Q: What does ML-HSE06 give for Ag4Se2Te (C2/m)?
A: The estimated band gap is 0.0 eV.

Q: What does ML-HSE06 give for NaLiCu2F8 (I422)?
A: The estimated band gap is 3.7 eV.

Task: estimate the ML-G0W0 with spin-orbit coupling result for MgCdSeS (P3m1).
Answer: estimated band gap 2.9 eV

Task: estimate the ML-HSE06 result for SrLaAlHfN4 (I-4).
Answer: estimated band gap 3.4 eV

Task: estimate the ML-HSE06 result for CsSbS2 (Cc).
Answer: estimated band gap 2.8 eV

Task: estimate the ML-HSE06 result for MnO4Zr (P21/c).
Answer: estimated band gap 2.8 eV

Q: What does ML-HSE06 give for Ge4La2Rh6Si2Zn (C2/m)?
A: The estimated band gap is 0.0 eV.

Task: estimate the ML-HSE06 result for B6Ba6FeO18Y (R-3).
Answer: estimated band gap 3.8 eV

Q: What does ML-HSE06 give for AsNaTe2 (C2/c)?
A: The estimated band gap is 1.1 eV.

Task: estimate the ML-HSE06 result for C3H4N9O3Rb (Amm2).
Answer: estimated band gap 3.9 eV

Task: estimate the ML-HSE06 result for H12Si12Sr (P31c).
Answer: estimated band gap 2.3 eV

Task: estimate the ML-HSE06 result for AlMg3NaTe5 (Pnma).
Answer: estimated band gap 2.8 eV